Surrogate-model predictions

the molybdenum diboride (10-14)/silver selenate (001) interface was studied in surrogate r²SCAN+rVV10 (remark: this method failed a lab check: work of separation), where its separation work equals 2.04 J/m^2.
Within surrogate r²SCAN+rVV10, the LaRh<sub>2</sub>(110)/holmium monosulfide (100) interface is found to have a separation work of 2.23 J/m^2.
I-4 Ni3P(110) on Fm-3m Al(110) was studied in surrogate r²SCAN+rVV10, where its separation work equals 2.6 J/m^2.
F-43m LiZnN(110) on Pbca HfO2(001) was studied in surrogate r²SCAN+rVV10, where its separation work equals 1.7 J/m^2.
Within surrogate r²SCAN+rVV10, the platinum diselenide (0001)/trinickel silicide (111) interface is found to have a separation work of 1.42 J/m^2.
I4/mmm WSi2(001) on C2/m CuNbO3(110) was studied in surrogate r²SCAN+rVV10 (remark: this method failed a lab check: work of separation), where its separation work equals 2.01 J/m^2.
Fm-3m Al(100) on P-4m2 AlInAs2(001) [zincblende (100)] was studied in surrogate r²SCAN+rVV10 (remark: this method failed a lab check: work of separation), where its separation work equals 1.16 J/m^2.
Within surrogate r²SCAN+rVV10, the nickel subsulfide (10-11)/V<sub>8</sub>N(100) interface is found to have a separation work of 4.05 J/m^2.
the CuAu(101)/Zr<sub>5</sub>Te<sub>4</sub>(110) interface was studied in surrogate r²SCAN+rVV10, where its separation work equals 1.49 J/m^2.
Within surrogate r²SCAN+rVV10, the zirconium(0001)/Y<sub>5</sub>Ge<sub>3</sub>(10-10) interface is found to have a separation work of 2.91 J/m^2.
the LaNi<sub>2</sub>(100)/tungsten carbide (10-10) interface was studied in surrogate r²SCAN+rVV10, where its separation work equals 3.81 J/m^2.
Within surrogate r²SCAN+rVV10, the strontium cyanamide (01-12)/barium fluoride (110) interface is found to have a separation work of 0.58 J/m^2.